Machine-learning estimates, not calculations

1. K (110)/HfO<sub>2</sub> (001) (baddeleyite structure) interface: estimated r2SCAN+rVV10 (remark: this method failed a lab check: a work of adhesion's change between two substrates) work of separation 0.81 J/m²
2. MgO (100) on TlInSe<sub>2</sub> (211): estimated r2SCAN+rVV10 work of separation 0.5 J/m²
3. TiSi<sub>2</sub> (111) [Fddd] on InBi (001): estimated r2SCAN+rVV10 work of separation 0.75 J/m²
4. P4/mbm Mo3B2(110) on P63/mmc Zr2InN(0001): estimated r2SCAN+rVV10 work of separation 5.3 J/m²
5. Im-3m Na(110) on P63/mmc NiSb(10-10): estimated r2SCAN+rVV10 work of separation 1.25 J/m²
6. Mo (100) on TiSb<sub>2</sub> (101): estimated r2SCAN+rVV10 work of separation 3.48 J/m²
7. Fm-3m Co2MnSi(211) on P-6m2 WC(11-20): estimated r2SCAN+rVV10 work of separation 4.09 J/m²
8. Ta (110)/B-terminated ScB<sub>2</sub> (0001) (aluminium diboride type) interface: estimated r2SCAN+rVV10 (remark: this method has passed no lab check, and failed one on pairs that react) work of separation 7.71 J/m²
9. Ti<sub>3</sub>AlN (100) on CrN (100): estimated r2SCAN+rVV10 (remark: this method failed a lab check: work of separation) work of separation 4.56 J/m²
10. HgIn (11-20) on WC (10-10): estimated r2SCAN+rVV10 work of separation 1.66 J/m²
11. K (110) on MgF<sub>2</sub> (110): estimated r2SCAN+rVV10 (remark: this method failed a lab check: work of separation) work of separation 0.53 J/m²
12. P6/mmm FeSn(20-21) on P63/mmc Pm(0001): estimated r2SCAN+rVV10 work of separation 2.47 J/m²